ML-r2SCAN predicts that Am3Al9Br4O16 [P21] has a hole effective mass mh* of 36 m_0.
ML-r2SCAN on a learned potential's paths predicts that Ag migration by the interstitial mechanism in AgCaP3O9 [P-6c2] (charge: 1, path: the easiest) has a migration barrier of 0.60 eV.
ML-r2SCAN+rVV10 with HSE06 band edges gives R-3m KErTe2(10-14) on R-3m B(10-11) (remark: 4f levels left out) a valence band discontinuity ΔEv (positive if higher in KErTe2) of -0.62 eV.
ML-r2SCAN gives Mg3Si4In [R-3m] an estimated band-gap energy of 0.00 eV.